Surrogate-model predictions for known or invented materials (not calculations)

With ML-revTPSS, we obtain for Mo3Ni (space group Pm-3n) an estimated energy band gap of 0.00 eV.
Calculations on tetragonal ordered Pr2Zn0.25Cd0.75Se4 (space group P-4m2) with ML-r2SCAN+rVV10 (remark: 4f levels left out) yield an estimated energy band gap of 1.08 eV.